Surrogate-model predictions (not first-principles results).

ML-DFT-r2SCAN run on Mo3Na2S4 (P-1, no. 2), (001) slab finished: ionization energy = 2.8 eV
ML-r²SCAN+rVV10 run on HfLi6MgO9Zr (I-4m2, no. 119), (100) slab finished: ionization energy = 5.3 eV
ML-DFT-r2SCAN run on BeCrO4Sb (Cmcm, no. 63), (101) slab finished: ionization energy = 5.0 eV
ML-DFT-r2SCAN run on barium zinc tungstate (I4/m, no. 87), (100) slab finished: ionization energy = 5.8 eV
ML-DFT-r2SCAN run on BClHO5Sm (P-1, no. 2), (001) slab (remark: 4f levels left out) finished: ionization energy = 7.5 eV
ML-DFT-r2SCAN run on BiO5Sb (Cc, no. 9), (010) slab finished: ionization energy = 7.7 eV
ML-DFT-r2SCAN run on AlAs2Tl (P-4m2, no. 115), (110) slab finished: ionization energy = 5.1 eV
ML-r²SCAN+U run on O4PuRb3 (P2/c, no. 13), (121) slab finished: ionization energy = 2.8 eV
ML-r²SCAN+rVV10 run on RuSTe (P213, no. 198), (100) slab finished: ionization energy = 5.0 eV
ML-DFT-r2SCAN run on KCuMoO4(OH) (Pnma), (210) surface finished: ionization energy = 6.1 eV
ML-DFT-r2SCAN run on LiNaO4Zn3 (Cm, no. 8), (100) slab finished: ionization energy = 4.8 eV
ML-r²SCAN+rVV10 run on Br8CoMg3 (R-3m, no. 166), (11-20) slab finished: ionization energy = 6.7 eV
ML-DFT-r2SCAN run on Br2Na4O (I4/mmm, no. 139), (213) slab finished: ionization energy = 3.7 eV
ML-DFT-r2SCAN run on Ge2O6Sn (C2, no. 5), (100) slab finished: ionization energy = 8.2 eV
ML-DFT-r2SCAN run on yttrium sesquioxide (C2/m, no. 12), (20-1) slab finished: ionization energy = 6.5 eV
ML-r²SCAN+rVV10 run on LiMg6InTe8 (Imm2), (110) surface finished: ionization energy = 5.8 eV